Predictions of a model fitted to DFT for possibly hypothetical materials (not simulated directly)

formula	space group	system	method	E_vac − E_VBM [eV]
Pt1 Se4 Y2(001) surface	P2_1/c	from the bulk band edges	ML-hybrid DFT (HSE06)	5.8
Ra2CaMgSi2C2O12	P321	(0001) surface, from the bulk band edges	ML-DFT (r2SCAN)	4.4
Ta2O5 (ditantalum pentoxide)	C2/c	(100) facet, from the bulk band edges	ML-hybrid DFT (HSE06)	8.9
Cs1 Ga1 P2(131) surface	Cmme	from the bulk band edges	ML-DFT (r2SCAN)	3.6